Machine-learning estimates, not calculations

Within ML-predicted r2SCAN+rVV10, NiSi2 (111) [Fm-3m] on top of AuZn (111) [Pm-3m] is found to have a separation work of 2.07 J/m². MgPd (100) [Pm-3m] on top of LuIr2 (100) [Fd-3m] was studied in ML-predicted r2SCAN+rVV10, where its separation work equals 3.29 J/m². Mo (110) [Im-3m] on top of MgS (100) [Fm-3m] was studied in ML-predicted r2SCAN+rVV10 (remark: this method failed a lab check: work of separation), where its separation work equals 1.53 J/m². Within ML-predicted r2SCAN+rVV10, Pm-3m NbRh3(110) on C2/m Ni3Sn4(001) is found to have a separation work of 3.5 J/m². Within ML-predicted r2SCAN+rVV10, BeO (0001)B [P63mc] on top of GaF3 (01-12) [R-3c] is found to have a separation work of 0.69 J/m². C2/m Nb2Se(001) on R-3m GaGeTe(0001) was studied in ML-predicted r2SCAN+rVV10 (remark: this method failed a lab check: work of separation), where its separation work equals 0.43 J/m². GaAs (110) [F-43m] on top of Sr2In2O5 (100) [Ima2] was studied in ML-predicted r2SCAN+rVV10, where its separation work equals 1.7 J/m². Within ML-predicted r2SCAN+rVV10, Cu (100) [Fm-3m] on top of Ba3SnO (100) [Pm-3m] is found to have a separation work of 1.69 J/m².